Within ML-DFT-r2SCAN, RbZnBe$_{3}$F$_{9}$ (rubidium zinc beryllium fluoride) (P$\bar{6}$c2) is found to have a m$_{e}$* of 0.65 m_0.
Within ML-r2SCAN+U, Sr$_{4}$Mn$_{3}$O$_{9}$ (strontium manganese oxide) (P321) is found to have a m$_{e}$* of 7.6 m_0.
Within ML-DFT-r2SCAN, FeCsNO$_{6}$ (P312) is found to have a m$_{e}$* of 6.0 m_0.
the Nb-Fe-Pt-Sn compound Nb$_{2}$FePtSn$_{2}$ (I$\bar{4}$2d) was studied in ML-DFT-r2SCAN, where its m$_{e}$* equals 0.56 m_0.
ordered CsSn$_{0.5}$Ge$_{0.5}$S$_{2}$ (P$\bar{1}$) was studied in ML-r2SCAN+rVV10, where its m$_{e}$* equals 1.22 m_0.
ordered AlTe$_{0.5}$S$_{2.5}$ (Cm) was studied in ML-r2SCAN+rVV10, without spin-orbit coupling, over all directions, where its m$_{e}$* equals 0.58 m_0.
Re$_{2}$Rb$_{2}$K$_{2}$Cl$_{10}$O (I4/mmm) was studied in ML-r2SCAN+rVV10, where its m$_{e}$* equals 12.2 m_0.
Within ML-DFT-r2SCAN, K2GaAlSn4 (Cc) is found to have a m$_{e}$* of 0.30 m_0.
KHfCO$_{7}$P (P2$_{1}$) was studied in ML-DFT-r2SCAN, where its m$_{e}$* equals 5.2 m_0.
C$_{4}$H$_{10}$CuN$_{2}$O$_{4}$ (C2/m) was studied in ML-r2SCAN+rVV10, where its m$_{e}$* equals 27.1 m_0.
VFe$_{3}$Pb$_{2}$Br$_{14}$ (vanadium iron lead bromide) (Cc) was studied in ML-r2SCAN+U+rVV10, where its m$_{e}$* equals 17.4 m_0.
GeSnO3 (I4mm) was studied in ML-DFT-r2SCAN, where its m$_{e}$* equals 0.54 m_0.
Within ML-HSE06 with spin-orbit coupling where it matters, over all directions, HgN$_{2}$O$_{6}$ (Ccce) is found to have a m$_{e}$* of 0.92 m_0.
Within ML-DFT-r2SCAN, InBrO$_{4}$ (P$\bar{1}$) is found to have a m$_{e}$* of 0.70 m_0.
NaLi2SbCl8 (P-1) was studied in ML-r2SCAN+rVV10, where its m$_{e}$* equals 2.38 m_0.
In2SiS5 (Pc) was studied in ML-r2SCAN+rVV10, where its m$_{e}$* equals 0.33 m_0.
ordered Cs$_{1.75}$Li$_{0.25}$ReBr$_{5.25}$Cl$_{0.75}$ (Fm$\bar{3}$m) was studied in ML-r2SCAN+rVV10, where its m$_{e}$* equals 3.4 m_0.
Within ML-r2SCAN+rVV10, ZnBeTe$_{2}$ (zinc beryllium telluride) (P$\bar{4}$m2) is found to have a m$_{e}$* of 0.37 m_0.
Within ML-r2SCAN+rVV10, Ag$_{4}$TiSe$_{4}$ (silver titanium selenide) (I$\bar{4}$2m) is found to have a m$_{e}$* of 1.44 m_0.
Sr23CoNb4O32 (Cm) was studied in ML-r2SCAN, without spin-orbit coupling, over all directions, where its m$_{e}$* equals 4.2 m_0.
Within ML-r2SCAN+rVV10, Ra$_{3}$Ge$_{2}$Si$_{2}$Se (Ima2) is found to have a m$_{e}$* of 0.69 m_0.
Within ML-r2SCAN+rVV10, Ag$_{4}$ZnP$_{12}$ (silver zinc phosphide) (P2$_{1}$/c) is found to have a m$_{e}$* of 0.54 m_0.
Within ML-r2SCAN+U, Ni$_{3}$MgLiBN$_{6}$O$_{21}$ (P$\bar{1}$) is found to have a m$_{e}$* of 17.2 m_0.
RbMg4SbP2 (P4/mmm) was studied in ML-r2SCAN+rVV10, where its m$_{e}$* equals 0.35 m_0.
NaSrLi3TmO7 (P21) was studied in ML-r2SCAN+U, where its m$_{e}$* equals 4.6 m_0.
Within ML-DFT-r2SCAN, CoSiP (I2$_{1}$3) is found to have a m$_{e}$* of 1.25 m_0.
Within ML-r2SCAN+rVV10, InCsBr$_{2}$F$_{2}$ (I4mm) is found to have a m$_{e}$* of 0.48 m_0.
Li$_{7}$Nb$_{8}$O$_{24}$ (lithium niobium oxide) (P1) was studied in ML-DFT-r2SCAN, where its m$_{e}$* equals 10.8 m_0.
Within ML-DFT-r2SCAN, SnMnO3 (C2/c) is found to have a m$_{e}$* of 0.31 m_0.
NbCa$_{3}$RbGe$_{3}$O$_{12}$ (R$\bar{3}$c) was studied in ML-DFT-r2SCAN, where its m$_{e}$* equals 1.57 m_0.
ordered Ge$_{0.5}$Si$_{0.5}$Te$_{2}$ (I$\bar{4}$) was studied in ML-r2SCAN+rVV10, without spin-orbit coupling, over all directions, where its m$_{e}$* equals 0.44 m_0.
Within ML-r2SCAN+rVV10, Sb$_{2}$SeS$_{2}$ (C2/m) is found to have a m$_{e}$* of 0.35 m_0.